A fitted model's guesses for materials that may not exist.

TiC in contact with AlGaN2 (000-1) by ML-r2SCAN with HSE06 band edges (remark: this method failed a lab check) -> p-type SBH 3.16 eV